Neural-network predictions for known or invented materials (not simulated directly)

Hg2Te (mercury telluride) (R-3m, No. 166) was studied in ML-r2SCAN meta-GGA, where its average volume per atom equals 31.9 A^3/atom.
LaIrS (lanthanum iridium sulfide) (P2_13, No. 198) was studied in ML-r2SCAN meta-GGA, where its average volume per atom equals 22.0 A^3/atom.
Within ML-r2SCAN meta-GGA, Na2CaCd2GeSb2O12 (I41/acd) is found to have an average volume per atom of 13.1 A^3/atom.
Within ML-r2SCAN+rVV10, NbTe2C3 (P2_1/c, No. 14) is found to have an average volume per atom of 18.0 A^3/atom.